ML estimates for known or invented materials

Crystal	Method	Remark	Result
interface of Zn0.75Cd0.25S0.1875Se0.125Te0.6875 with In0.4375Ga0.5625As0.8125P0.1875, (001) orientation, at the in-plane lattice constant of GaAs	ML-HSE06 with spin–orbit coupling	this method failed a lab check	conduction band step from Zn0.75Cd0.25S0.1875Se0.125Te0.6875 to In0.4375Ga0.5625As0.8125P0.1875 -0.6 eV
interface of In0.125Al0.5625Ga0.3125P with In0.6875Ga0.3125As0.75Sb0.25, (001) orientation, at the in-plane lattice constant of In0.375Al0.625As	ML-HSE06 with spin–orbit coupling	this method failed a lab check	conduction band step from In0.125Al0.5625Ga0.3125P to In0.6875Ga0.3125As0.75Sb0.25 -0.4 eV
Zn0.875Mg0.125S/Zn0.3125Cd0.6875S on InP(110)	ML-HSE06 with spin–orbit coupling	this method failed a lab check	conduction band step from Zn0.875Mg0.125S to Zn0.3125Cd0.6875S -0.4 eV
interface of Al0.625Ga0.375As0.3125P0.6875 with GaAs1−xPx (x = 0.4375), (001) orientation, at the in-plane lattice constant of In0.9375Al0.0625As	ML-HSE06 with spin–orbit coupling	this method failed a lab check	conduction band step from Al0.625Ga0.375As0.3125P0.6875 to GaAs0.5625P0.4375 -0.1 eV
interface of Ge1−xSnx (x = 0.125) with Si1−xGex (x = 0.1875), (001) orientation, at the in-plane lattice constant of Ge	ML-HSE06 with spin–orbit coupling	this method failed a lab check	conduction band step from Ge0.875Sn0.125 to Si0.8125Ge0.1875 -0.6 eV
In0.1875Al0.75Ga0.0625As0.1875P0.8125/In0.4375Ga0.5625P on GaAs(001)	ML-HSE06 with spin–orbit coupling	this method failed a lab check	conduction band step from In0.1875Al0.75Ga0.0625As0.1875P0.8125 to In0.4375Ga0.5625P 0.2 eV
interface of InxAl1−xP (x = 0.5625) with InxGa1−xP (x = 0.3125), (001) orientation, at the in-plane lattice constant of InP	ML-HSE06 with spin–orbit coupling	this method failed a lab check	conduction band step from In0.5625Al0.4375P to In0.3125Ga0.6875P -0.2 eV
interface of Hg0.4375Cd0.5625S0.6875Se0.3125 with InxAl1−xSb (x = 0.0625), (001) orientation, at the in-plane lattice constant of In0.375Ga0.625Sb	ML-HSE06 with spin–orbit coupling	this method failed a lab check	conduction band step from Hg0.4375Cd0.5625S0.6875Se0.3125 to In0.0625Al0.9375Sb 1.5 eV